# Output of a DFT surrogate (not calculations)

Calculations on SrCoO$_{3}$ (space group Cmc2$_{1}$, orthorhombic) with ML-r2SCAN+U yield a Curie Weiss temperature of 64 K.